β-K2SO4(001) on a hexagonal WC(10-10) substrate, fit 2
functional: ML-r2SCAN+rVV10
remark: this method failed a lab check
ideal work of separation: 0.3 J m-2

cubic C(111) on a tetragonal Hf5Te4(110) substrate
functional: ML-r2SCAN+rVV10
remark: this method failed a lab check
ideal work of separation: 3.0 J m-2

tetragonal WB(001) on an orthorhombic BaPdS2(110) substrate
functional: ML-r2SCAN+rVV10
remark: this method failed a lab check
ideal work of separation: 1.1 J m-2

orthorhombic PbO(100) on a cubic SnF3(111) substrate
functional: ML-r2SCAN+rVV10
remark: this method failed a lab check
ideal work of separation: 0.3 J m-2

orthorhombic Te2SO7(010) on a tetragonal Mo3B2(201) substrate
functional: ML-r2SCAN+rVV10
remark: this method failed a lab check
ideal work of separation: 0.9 J m-2

cubic LaPt2(111) on an orthorhombic YGe(111) substrate
functional: ML-r2SCAN+rVV10
remark: this method failed a lab check
ideal work of separation: 2.4 J m-2

trigonal Ti3O(0001) on a tetragonal BaTiO3(100) substrate, fit 2
functional: ML-r2SCAN+rVV10
remark: this method failed a lab check
ideal work of separation: 3.3 J m-2

orthorhombic TiSi(210) on a tetragonal AgInSe2(110) substrate
functional: ML-r2SCAN+rVV10
remark: this method failed a lab check
ideal work of separation: 1.1 J m-2

cubic BaSe(100) on an α-CdP2(100) substrate
functional: ML-r2SCAN+rVV10
remark: this method failed a lab check
ideal work of separation: 0.5 J m-2

tetragonal VNi3(001) on a hexagonal Ru(10-11) substrate
functional: ML-r2SCAN+rVV10
remark: this method failed a lab check
ideal work of separation: 5.9 J m-2

1T'-MoTe2(001) on a perovskite YScO3(100) substrate
functional: ML-r2SCAN+rVV10
remark: this method failed a lab check
ideal work of separation: 0.4 J m-2

trigonal SrSb2O6(10-12) on a cubic PbSe(100) substrate
functional: ML-r2SCAN+rVV10
remark: this method failed a lab check
ideal work of separation: 0.7 J m-2

D03 LaMg3(100) on a D022 NbGa3(112) substrate, fit 2
functional: ML-r2SCAN+rVV10
remark: this method failed a lab check
ideal work of separation: 2.3 J m-2

β-ThCl4(001) on a cubic CdF2(110) substrate
functional: ML-r2SCAN+rVV10
remark: this method failed a lab check
ideal work of separation: 0.7 J m-2

Pnma PbBr2(001) on P6/mmm FeSn(0001)
functional: ML-r2SCAN+rVV10
remark: this method failed a lab check
ideal work of separation: 0.7 J m-2

orthorhombic HfSi2(010) on a hexagonal Ti(10-10) substrate, fit 3
functional: ML-r2SCAN+rVV10
remark: this method failed a lab check
ideal work of separation: 5.0 J m-2

TiSi2(010) (Cmcm) on a trigonal SnS2(0001) substrate
functional: ML-r2SCAN+rVV10
remark: this method failed a lab check
ideal work of separation: 2.2 J m-2

tetragonal CuAl2(110) on an orthorhombic InPO4(010) substrate
functional: ML-r2SCAN+rVV10
remark: this method failed a lab check
ideal work of separation: 1.8 J m-2

cubic LaB6(111) on an orthorhombic Ru5Si3(100) substrate, fit 3
functional: ML-r2SCAN+rVV10
remark: this method failed a lab check
ideal work of separation: 3.1 J m-2

cubic YZn(110) on a CsCl-type LiTl(111) substrate, fit 2
functional: ML-r2SCAN+rVV10
remark: this method failed a lab check
ideal work of separation: 1.7 J m-2

tetragonal MnF2(100) on a zircon-type HfSiO4(101) substrate
functional: ML-r2SCAN+rVV10
remark: this method failed a lab check
ideal work of separation: 1.2 J m-2

cubic KCl(110) on a rhombohedral Bi2Te2S(0001) substrate
functional: ML-r2SCAN+rVV10
remark: this method failed a lab check
ideal work of separation: 0.2 J m-2

R-3m Bi2Se3(0001) on R-3m Ti5Al2C3(0001)
functional: ML-r2SCAN+rVV10
remark: this method failed a lab check
ideal work of separation: 3.1 J m-2

rock-salt NdTe(100) on a cubic InP(110) substrate
functional: ML-r2SCAN+rVV10
remark: this method failed a lab check
ideal work of separation: 1.0 J m-2